formula	space group	theory	K$_0$ [GPa]
CuGeSi2O7	P1	ML-r²SCAN+U	75
In$_3$NaNbO$_{12}$V$_3$	Pna2$_1$	ML-r²SCAN+U	166
P$_2$PtS$_6$	C2	ML-r²SCAN+rVV10	30.8
BaSe$_4$Y$_2$	C2/m	ML-r²SCAN	42.1